| formula | space group | case | method | remark | result |
|---|---|---|---|---|---|
| MgSSe (Se content 43.75%)/GaAsSb (Sb content 93.75%) heterostructure on GaAs(001) | - | - | ML-HSE06+SOC | this method failed a lab check | ΔE<sub>v</sub> (first layer relative to the second layer) -2.49 eV |
| InS(010)/BaZnF<sub>4</sub>(010) interface | - | - | ML-r2SCAN+rVV10 with HSE06 band edges | - | ΔE<sub>v</sub> (film relative to the substrate) 3.82 eV |
| non-crystalline Si<sub>0.7</sub>B<sub>0.24</sub>Al<sub>0.06</sub>O<sub>0.322</sub>N<sub>1.019</sub> | - | - | ML-r2SCAN+rVV10 | a learned potential made the glass | E<sub>form</sub> -1.42 eV atom⁻¹ |
| interface between W<sub>3</sub>Al and a-Al<sub>2</sub>O<sub>3</sub>, with 4.5 interfacial O atoms per nm² | - | - | ML-r2SCAN meta-GGA | a learned potential made the glass; this method failed a lab check | effective workfunction Φ<sub>eff</sub> 4.31 eV |
| AmTa<sub>3</sub>O<sub>9</sub> | P-3c1, no. 165 | - | ML-r2SCAN meta-GGA | - | predicted band gap E<sub>g</sub> 0.66 eV |
| Au<sub>5</sub>Sn/GaAs(110) stack | - | - | ML-r2SCAN with HSE06 band edges | this method failed a lab check | barrier height Φ<sub>Bn</sub> 0.84 eV |
| WSi<sub>2</sub>N<sub>4</sub> monolayer/VN(100) interface | - | - | ML-r2SCAN+rVV10 with HSE06 band edges | this method failed a lab check | barrier height Φ<sub>Bn</sub> 0.68 eV |
| La<sub>3</sub>YO<sub>6</sub> | Ia-3, no. 206 | C<sub>i</sub> defect, at the chemical potential limit most favorable to the defect | ML-r2SCAN with HSE06 band edges | further charges may be stable | formation energy with the Fermi level at midgap 3.11 eV |
| La<sub>4</sub>RuCu<sub>3</sub> | P4/mmm, no. 123 | - | ML-r2SCAN meta-GGA | - | plasma frequency 4.15 eV |
| amorphous As15Ge4Se53S28 | - | - | ML-r2SCAN+D3 | a learned potential made the glass | predicted gap without tail states 1.82 eV |
| LaScO<sub>3</sub>/LaAl<sub>0.5</sub>Sc<sub>0.5</sub>O<sub>3</sub> heterostructure on AgTaO<sub>3</sub>(001) | - | - | an ML model of a dielectric-dependent hybrid+SOC | this method failed a lab check | ΔE<sub>c</sub> (second layer relative to the first layer) 0.07 eV |
| RbF | Fm-3m, no. 225 | - | ML-r2SCAN and r2SCAN+rVV10 | - | ion-clamped dielectric constant 2.04 |
| MgAlB<sub>6</sub> | Cmce, no. 64 | neutral V<sub>B</sub> defect, B-rich | ML-r2SCAN meta-GGA | - | E<sub>f</sub> 3.10 eV |
| NaTaO<sub>3</sub>/PbSn<sub>0.5</sub>Ti<sub>0.5</sub>O<sub>3</sub> heterostructure on LaScO<sub>3</sub>(001) | - | - | an ML model of a dielectric-dependent hybrid+SOC | this method failed a lab check | ΔE<sub>c</sub> (second layer relative to the first layer) 0.02 eV |
| tetragonal PbTiO<sub>3</sub>(100) covered by TmAu(111) | - | - | ML-r2SCAN+rVV10 with HSE06 band edges | this method failed a lab check; 4f levels left out | barrier height Φ<sub>Bn</sub> 0.21 eV |
| Cu<sub>2</sub>MgSiS<sub>4</sub> | Pmn2<sub>1</sub>, no. 31 | Co<sub>i</sub> defect, at the chemical potential limit most favorable to the defect | ML-r2SCAN with HSE06 band edges | further charges may be stable | formation energy with the Fermi level at midgap 2.66 eV |
| WRh3 on SiGe(001) | - | - | ML-r2SCAN meta-GGA | - | interfacial energy per unit area (γ<sub>int</sub>) -0.43 J m⁻² |
| amorphous Sb11Ge6As9P74 | - | - | ML-r2SCAN+D3 | a learned potential made the glass | E<sub>form</sub> -0.06 eV atom⁻¹ |
| Cs<sub>6</sub>Be<sub>3</sub>As<sub>2</sub>S<sub>8</sub>O<sub>6</sub> | P-6, no. 174 | Zn<sub>Be</sub> defect | ML-r2SCAN with HSE06 band edges | further charges may be stable | (+1/0) thermodynamic transition level above the valence band edge 0.36 eV |
| AlTiOH5 | P1 | - | ML-r2SCAN, quasi-harmonic to first order | - | average linear CTE at 300 K (r2SCAN) 12.5 ppm/K |
| Cs<sub>3</sub>RbCu<sub>2</sub>As<sub>2</sub> | Pm, no. 6 | - | ML-r2SCAN+rVV10 | - | E<sub>f</sub> -0.43 eV atom⁻¹ |
| AuSb | P63/mmc | Au and Sb on each other's sites, charge: 0 | ML-r2SCAN meta-GGA | - | energy required to interchange two atoms on nearby lattice sites 1.31 eV |
| BaZr<sub>3</sub>Zn<sub>2</sub> (10-10) | P6/mmm, no. 191 | - | ML-r2SCAN meta-GGA | - | vacuum work function 2.51 eV |
| Zr7VMo8O32 | C2 | - | ML-r2SCAN+U and HSE06 | - | static ε<sub>r</sub> 24.9 |